Estimated by a model fitted to DFT

Al(001)/HfGeO4(112) (scheelite type); surrogate r2SCAN+rVV10 (remark: this method failed a lab check: a work of adhesion's change between two substrates); work of separation 1.95 J/m²